Estimated by a model fitted to DFT

{"formula": "monoclinic ZrO2", "case": "Ca on Zr's site next to interstitial Cl", "xc": "ML-estimated HSE06", "fixed-charge binding energy (q = -3) [eV]": 0.25}